Surrogate-model predictions for known or invented materials.

With ML-r²SCAN, we obtain for orthorhombic PbBi2P2O9 [#36] an energy difference between the first and second conduction bands of 0.1 eV.
With ML-r²SCAN, we obtain for rhombohedral SrBiAlTiO6 [#146] an elastic modulus of 222 GPa.
With ML-r²SCAN, we obtain for CaScMg2Au4 [R-3m] a Debye-averaged speed of sound of 1.9 km s⁻¹.
With ML-r2SCAN+rVV10, we obtain for orthorhombic NaCuThTe3 [#63] an elastic modulus c66 of 16 GPa.